Machine-learning estimates, not calculations

4H-SiC, interstitial Mn as a nearest neighbour of the Si_C substitutional defect by ML-estimated HSE06 → energy gain upon Si_C(+1) + Mn_i(+2) → Si_C–Mn_i(+3) 1.33 eV